Machine-learning estimates for real and hypothetical materials (not simulated directly)

[ML-r²SCAN] GaZnCuPt(110) (#225): specific surface energy = 1.12 J m⁻²
[ML-PBEsol] In5Si2P (I4/mcm), (103) surface: specific surface energy = 0.49 J m⁻²